However they are worded, all statements below give machine-learned estimates of the named method's results, not calculations or measurements. Some random noise has been added.

The surrogate HSE06 functional places the pairing energy (neutral pair from neutral constituents, positive = bound) for Cu on In's site next to F on O's site in bixbyite In2O3 (Ia-3) at 1.9 eV.
In the surrogate HSE06 description of the Br_{N}–N_{i} pair in β-Si3N4 (#176), the binding energy (positive if they attract) (between neutral defects) is 6.39 eV.
The binding energy Eb (positive = bound) for neutral defects for the S_i–Au_Si pair in zinc-blende SiC, according to surrogate HSE06, is 3.3 eV.
In the case of a Zr-site vacancy neighboring a La atom occupying a Si lattice site in zircon (ZrSiO$_4$), the binding energy (positive if they attract) (between neutral defects) from surrogate HSE06 is 3.5 eV.
For a system consisting of the O_i–Hf_i complex in rhombohedral LaAlO3 (#167), the surrogate HSE06 binding energy (positive if they attract) (between neutral defects) is about 5.5 eV.
Within surrogate HSE06, the binding energy E_b (neutral pair from neutral constituents, positive = bound) for a Ga-on-Y substitution paired with a C-on-O substitution in C-type O3Y2 comes to 1.70 eV.
The surrogate HSE06 data give the binding energy Eb for neutral defects (positive if bound) for a pair made of Ru replacing Ge and interstitial Ru (Ru_Ge–Ruᵢ) in quartz-type GeO₂ as 4.7 eV.
Question: For a H–Si defect pair (H_O–Si_O) in monoclinic Ga2O3, what is the binding energy for neutral defects (positive = bound) in surrogate HSE06? Answer: -0.9 eV.
According to surrogate HSE06, the binding energy of the complex for neutral pair from neutral constituents (isolated defects minus complex) for a complex of iron in an interstitial position and palladium in an interstitial position in cubic Y2O3 equals about 1.5 eV.
Surrogate HSE06 | a vacancy of Se next to Si on Se's site in 2H-WSe2 (P63/mmc) | pairing energy (neutral defects, isolated defects minus complex) | about 0.07 eV
Here the binding energy for the nearest-neighbour configuration of an extra tungsten atom on the monolayer and one lithium atom adsorbed on the sheet in single-layer WSe₂ (remark: all defects neutral) is given by surrogate HSE06 as about 1.89 eV.
[surrogate HSE06] The binding energy (positive if they attract) (between neutral defects) for Pt(Al)-Mo(i) in alpha-Al2O3 is 1.8 eV.
Within surrogate HSE06, the binding energy (positive if they attract) (between neutral defects) for the sodium interstitial next to substitutional titanium on the silicon site in sinoite (disilicon dinitride oxide) comes to about 1.17 eV.
